Estimates for ideal, clean interfaces

cubic K (100)/hexagonal Lu (10-10) interface by estimated r2SCAN+rVV10 → W_sep 0.7 J/m²
cubic TiC (100)/cubic RuAl (110) interface by estimated r2SCAN+rVV10 → W_sep 3.5 J/m²
Im-3m V(100) on I4/m Hf5Te4(110) by estimated r2SCAN+rVV10 → W_sep 2.1 J/m²
hexagonal Pt2Ge (11-21)/monoclinic Hf2Te (100) interface by estimated r2SCAN+rVV10 → W_sep 2.7 J/m²
hexagonal Er (0001)/cubic LuMg (110) interface by estimated r2SCAN+rVV10 → W_sep 2.2 J/m²
cubic Na (100)/hexagonal AuSn (10-11) interface by estimated r2SCAN+rVV10 → W_sep 1.5 J/m²
hexagonal Tc (0001)/tetragonal TaTe4 (100) interface by estimated r2SCAN+rVV10 → W_sep 1.5 J/m²
Pbam Ti9Se2(010) on Fm-3m SrF2(110) by estimated r2SCAN+rVV10 (remark: this method failed a lab check: work of separation) → W_sep 0.7 J/m²
W (111) [Im-3m]/monoclinic In6S7 (001) interface by estimated r2SCAN+rVV10 (remark: this method failed a lab check: work of separation) → W_sep 2.6 J/m²
cubic NiAl (111)/hexagonal NiSb (10-10) interface by estimated r2SCAN+rVV10 → W_sep 2 J/m²
P4/nmm LaSF(001) on F-43m CdS(110) by estimated r2SCAN+rVV10 → W_sep 0.7 J/m²
hexagonal Zr2InN (0001)/tetragonal NdOBr (001) interface by estimated r2SCAN+rVV10 (remark: this method failed a lab check: work of separation) → W_sep 0.9 J/m²
Zr(0001) on CeO2(110) (fluorite structure) by estimated r2SCAN+rVV10 (remark: this method failed a lab check: a work of adhesion's change between two substrates) → W_sep 3.6 J/m²
cubic BP (111)B/hexagonal InGaO3 (0001) interface by estimated r2SCAN+rVV10 → W_sep 2.8 J/m²
P4/mmm CoPt(001) on Fd-3m LaMg2(100) by estimated r2SCAN+rVV10 → W_sep 3.7 J/m²
W (100) [Im-3m]/hexagonal Ti3SiC2 (10-12) interface by estimated r2SCAN+rVV10 → W_sep 5 J/m²